{"formula": "Ba8Mg6Zn4Tc", "sg": "P-1", "xc": "ML-r²SCAN", "plasma frequency [eV]": 1.70}
{"formula": "Ti₅TaIr₂", "sg": "P4̄m2, tetragonal", "xc": "ML-r²SCAN", "plasma frequency [eV]": 3.10}